Every entry in this file is a machine-learned estimate of what the listed functional would return, not a calculated or measured result. Some random noise has been added.

For the relaxed film-substrate work of separation of a film of La(111) on TaB(111) (CrB structure) with Mg at 0.86 monolayer coverage at the interface (remark: not checked against measurements), ML-predicted r2SCAN yields 2.1 J/m².
Based on ML-predicted r2SCAN, the relaxed separation energy per unit area for Au(001) on scheelite-type CaWO4(001) with 1.08 ML of O where the two meet (remark: not checked against measurements) is estimated at 0.0 J/m².
If you need the relaxed interfacial work of separation for Pt(111)/α-cristobalite-type SiO2(001) with Cl at an areal density of 6.3 nm^-2 between film and substrate (remark: not checked against measurements), ML-predicted r2SCAN gives 0.7 J/m².
ML-predicted r2SCAN+rVV10 puts the relaxed interfacial work of separation for Cu(001) on TaSi2(0001) (C40 structure) with H at a coverage of 0.45 ML where the two meet (remark: this method has passed no lab check, and failed one on pairs that react) at about 2.29 J/m2.
We report the ML-predicted r2SCAN+rVV10 relaxed separation work (lower of the values for leaving the impurity on the film or on the substrate) for Pd(111) on TiO2(101) (rutile structure) with an amount of O equivalent to 0.60 ML trapped beneath the film (remark: this method failed a lab check: a work of adhesion's change between two substrates) as 0.3 J/m2.
If you need the work of separation after relaxation for RuAl(110) on rock salt-type NaCl(110) with 13.7 atoms/nm² of S trapped beneath the film (remark: this method failed a lab check: a work of adhesion's change between two substrates), ML-predicted r2SCAN+rVV10 gives about 0.46 J/m2.
The predicted separation energy per unit area (after relaxation, impurity kept on the side that minimizes the energy) for a layer of Ir(111) on a substrate of ZnO(10-10) (wurtzite structure) with H at a dose of 4.0e14 cm^-2 sandwiched between them (remark: not checked against measurements), using ML-predicted r2SCAN, is about 1.29 J/m2.
As for an overlayer of Au(001) on CuAl2-type Ta2B(101) with H impurities at 6.1e14 cm⁻² at the buried interface (remark: this method has passed no lab check, and failed one on pairs that react), the relaxed separation energy per unit area with ML-predicted r2SCAN+rVV10 comes out at 2.9 J/m2.
This section concerns the Co(0001)/AlN(10-10) (wurtzite structure) boundary decorated with a sheet density of 1.1e15 H atoms per cm² (remark: this method failed its lab check), whose relaxed work of separation (cost per unit area of detaching the film, with the impurity on the more favourable face) in ML-predicted r2SCAN+rVV10 is 1.4 J/m².
With the ML-predicted r2SCAN+rVV10 functional, the interfacial work of separation (both surfaces relaxed, impurity retained by the one that binds it more strongly) for In(101) on tetragonal zirconia-type ZrO2(001) with 12.6 atoms of S per square nanometre between them (remark: this method failed a lab check: a work of adhesion's change between two substrates) works out to about 0.6 J/m².
The entry for the In(101)/C49-type ZrSi2(001) stack with Cl impurities at 1.3e15 cm⁻² between the layers (remark: this method has passed no lab check, and failed one on pairs that react) records the ML-predicted r2SCAN+rVV10 separation energy per unit area (after relaxation, impurity kept on the side that minimizes the energy) as 1.0 J/m².
The entry for the Ta(110)/TiO2-ended SrTiO3(001) (cubic perovskite structure) boundary decorated with F impurities at 6.6e14 cm⁻² (remark: this method failed a lab check: a work of adhesion's change between two substrates) records the ML-predicted r2SCAN+rVV10 relaxed separation work as 1.42 J/m2.
Based on ML-predicted r2SCAN, the relaxed work of separation (cost per unit area of detaching the film, with the impurity on the more favourable face) for Mo(110) on TaN(11-20) (ε-TaN structure) with O at 2/3 monolayer coverage trapped beneath the film (remark: not checked against measurements) is estimated at 0.1 J/m2.
ML-predicted r2SCAN+rVV10 interfacial work of separation for FeSi-type RhSi(001) covered first with a sheet density of 1.4e15 B atoms per cm² and then with Cd(0001) (remark: this method has passed no lab check, and failed one on pairs that react): 0.75 J/m².
For reference, the ML-predicted r2SCAN impurity-modified work of separation for the Mo(110)/zircon-type ScPO4(100) stack with F at an areal density of 10.5 nm^-2 between the layers (remark: not checked against measurements) is 0.23 J/m².
According to ML-predicted r2SCAN+rVV10, the interfacial work of separation for the interface between AgMg(110) and ZnTiO3(0001) (ilmenite structure) containing N at 1/2 monolayer coverage (remark: this method failed a lab check: a work of adhesion's change between two substrates) equals 1.2 J/m².
